Estimated by a model fitted to DFT

ML-predicted HSE06 gives Fe replacing Al next to Ni replacing Al in α-Al2O3 (R-3c, no. 167) (remark: shallow levels aren't counted) a (4-/3-) thermodynamic transition level above the valence band edge of 7.83 eV.

surrogate HSE06 predicts that Zn replacing Y next to an Y-site vacancy in C-type Y2O3 (remark: shallow levels aren't counted) has a (3-/2-) thermodynamic transition level above the valence band edge of 2.22 eV.

surrogate HSE06 gives Pd at a substitutional site next to N at an interstitial site in c-Si (remark: shallow levels aren't counted) a (0/+) thermodynamic transition level above the valence band edge of 0.38 eV.

ML-HSE06 predicts that W replacing Hf next to vanadium at an interstitial site in HfO2 (Pca2_1, no. 29) (remark: shallow levels aren't counted) has a (3+/4+) thermodynamic transition level above the valence band edge of 2.49 eV.

ML-HSE06 predicts that Sc on La's site next to interstitial N in rhombohedral LaAlO3 (R-3c) (remark: shallow levels aren't counted) has a (3+/4+) thermodynamic transition level above the valence band edge of 0.22 eV.

estimated HSE06 gives Sn replacing Cd next to K at an interstitial site in cubic CdTe (remark: shallow levels aren't counted) a (+/3+) thermodynamic transition level above the valence band edge of 0.52 eV.

surrogate HSE06 predicts that Ca replacing Sn next to Fe at an interstitial site in cassiterite (SnO2) (remark: shallow levels aren't counted) has a (+/2+) thermodynamic transition level above the valence band edge of 0.31 eV.

ML-HSE06 gives Ag replacing Zn next to Ta replacing Zn in wurtzite ZnO (remark: shallow levels aren't counted) a (+/2+) thermodynamic transition level above the valence band edge of 2.15 eV.

surrogate HSE06 predicts that vanadium replacing C next to a Si-site vacancy in 4H-SiC (remark: shallow levels aren't counted) has a (2-/-) thermodynamic transition level above the valence band edge of 2.3 eV.

ML-predicted HSE06 predicts that C on Se's site next to C on Se's site in 2H-WSe2 (P63/mmc) (remark: shallow levels aren't counted) has a (2-/-) thermodynamic transition level above the valence band edge of 1.07 eV.

estimated HSE06 predicts that Sc replacing Al next to Y replacing Al in 2H-AlN (remark: shallow levels aren't counted) has a (-/0) thermodynamic transition level above the valence band edge of 5.48 eV.

ML-HSE06 gives P replacing N next to Sr replacing Ga in wurtzite GaN (remark: shallow levels aren't counted) a (-/0) thermodynamic transition level above the valence band edge of 1.19 eV.

surrogate HSE06 predicts that Na at a substitutional site next to Cr at an interstitial site in C (Fd-3m, no. 227) (remark: shallow levels aren't counted) has a (+/2+) thermodynamic transition level above the valence band edge of 0.18 eV.

ML-estimated HSE06 predicts that Zr replacing Si next to Cu at an interstitial site in hafnon (HfSiO4) (remark: shallow levels aren't counted) has a (+/2+) thermodynamic transition level above the valence band edge of 2.28 eV.

ML-estimated HSE06 predicts that P replacing Ge next to Na at an interstitial site in α-quartz GeO2 (P3_121, no. 152) (remark: shallow levels aren't counted) has a (0/2+) thermodynamic transition level above the valence band edge of 3.78 eV.

ML-predicted HSE06 gives B replacing La next to Zn replacing La in hexagonal La2O3 (remark: shallow levels aren't counted) a (5-/3-) thermodynamic transition level above the valence band edge of 5.01 eV.

surrogate HSE06 predicts that Li replacing Zr next to Ta replacing Hf in ordered Hf0.5Zr0.5O2 (Pc, no. 7) (alloy in an ordered configuration) (remark: shallow levels aren't counted) has a (2-/0) thermodynamic transition level above the valence band edge of 1.49 eV.

ML-predicted HSE06 predicts that Ti replacing B next to H at an interstitial site in hexagonal BN (remark: shallow levels aren't counted) has a (+/2+) thermodynamic transition level above the valence band edge of 1.42 eV.

ML-predicted HSE06 predicts that Al replacing Ti next to K replacing Ti in anatase TiO2 (I4_1/amd, no. 141) (remark: shallow levels aren't counted) has a (4-/2-) thermodynamic transition level above the valence band edge of 2.05 eV.

ML-HSE06 gives Ca replacing Zr next to vanadium at an interstitial site in baddeleyite (ZrO2) (remark: shallow levels aren't counted) a (-/0) thermodynamic transition level above the valence band edge of 3.69 eV.

surrogate HSE06 gives F on O's site next to Mo on Si's site in Si2N2O (Cmc21) (remark: shallow levels aren't counted) a (-/0) thermodynamic transition level above the valence band edge of 3.69 eV.

ML-HSE06 predicts that Ta replacing Ca next to Ti replacing Ca in cubic CaF2 (remark: shallow levels aren't counted) has a (2+/3+) thermodynamic transition level above the valence band edge of 4.75 eV.

ML-HSE06 gives La replacing Si next to a N-site vacancy in β-Si3N4 (P6_3/m, no. 176) (remark: shallow levels aren't counted) a (0/2+) thermodynamic transition level above the valence band edge of 1.34 eV.

estimated HSE06 predicts that Al on In's site next to Se on O's site in bixbyite In2O3 (Ia-3) (remark: shallow levels aren't counted) has a (2+/4+) thermodynamic transition level above the valence band edge of 0.88 eV.